UTaSb9C5 in Pm; ML-r2SCAN+rVV10; bulk modulus 40.7 GPa
W2CrAl in Immm; ML-r2SCAN meta-GGA; phonon-limited resistivity at 300 K 29.5 μΩ cm
Bi4In2O in I4/mmm; ML-HSE06 hybrid DFT; estimated band gap 0.00 eV
ML Sb2Te3/Pd (110); ML-r2SCAN+rVV10 with HSE06 band edges (remark: this method failed a lab check); electron barrier 0.07 eV
CaMg2ZnSe4 in P21/c; ML-r2SCAN+rVV10; mean lattice thermal conductivity with one isotope of each element at 300 K by the Boltzmann equation in r2SCAN 1.72 W/(m K)
C49-structured HfSi2 (101) with a Cu (111) overlayer; ML-r2SCAN+rVV10 (remark: this method failed a lab check); work of separation 2.98 J/m²
Ti3Ru3SiP2(10-11) slab in P-62m; ML-r2SCAN+rVV10; work function 4.06 eV
Pt3Pd2 in P21/m, (21-1) surface; ML-r2SCAN meta-GGA; work function 5.53 eV
ZnIn2(110) slab in Fm-3m; ML-r2SCAN meta-GGA; work function 4.07 eV
GaN/Cd0.0625Zn0.9375O on GaN(0001); ML-HSE06 + spin-orbit coupling (remark: this method failed a lab check); electron barrier from the first layer into the second -0.55 eV
ML phosphorene/Td-MoTe2; ML-r2SCAN+rVV10 with HSE06 band edges (remark: this method failed a lab check); electron barrier 0.93 eV
ZrGa2/GaP (001); ML-r2SCAN meta-GGA; interface energy 0.73 J/m²